The numbers that follow are not calculations or measurements: all are machine-learned estimates of what the specified method would give. Some random noise has been added.

Our surrogate r2SCAN+rVV10 estimate of the relaxed work of separation for an overlayer of Ru (0001) on LaAlO₃ (101̄0) with 0.17 ML of Mn at the buried interface (remark: this method failed a lab check: a work of adhesion's change between two substrates) is 1.80 J/m^2.
The surrogate r2SCAN+rVV10 prediction for the relaxed work of separation (impurity left on the energetically preferred surface) of Rh (111) on MgO (110) with an amount of H equivalent to 0.20 ML between them (remark: this method failed a lab check: a work of adhesion's change between two substrates) is about 2.14 J/m^2.
For reference, the surrogate r2SCAN+rVV10 relaxed adhesion energy (work per area to split the interface, minimized over which surface keeps the impurity) for the Ni (001)/rutile-structured TiO₂ (110) interface after the addition of 13.1 atoms/nm² of O (remark: this method failed a lab check: a work of adhesion's change between two substrates) is 0.8 J/m^2.
Result for the interface between Co (0001) and WO₃ (001) containing 5.5e14 atoms/cm² of C (remark: not checked against measurements), surrogate DFT (r2SCAN) level, relaxed separation work (lower of the values for leaving the impurity on the film or on the substrate): 0.6 J/m^2.
In surrogate r2SCAN+rVV10, the separation energy per unit area (after relaxation, impurity kept on the side that minimizes the energy) associated with the Sn (100)/Mo₂N (100) junction incorporating 7.9e14 B atoms per square centimetre (remark: this method has passed no lab check, and failed one on pairs that react) is 1.6 J/m^2.
Within the surrogate r2SCAN+rVV10 approximation, the relaxed work of separation (impurity left on the energetically preferred surface) for Na (110) bonded to OsB₂ (110) with an amount of H equivalent to 0.44 ML in between (remark: this method has passed no lab check, and failed one on pairs that react) takes the value about 1.75 J/m^2.
For Au (111) on Nb₂O₅ (111) with C at 1/4 monolayer coverage trapped beneath the film (remark: this method failed a lab check: a work of adhesion's change between two substrates), the surrogate r2SCAN+rVV10 work of separation (relaxed separated slabs minus the joined interface, per unit area, with the impurity on its preferred side) is 0.38 J/m^2.
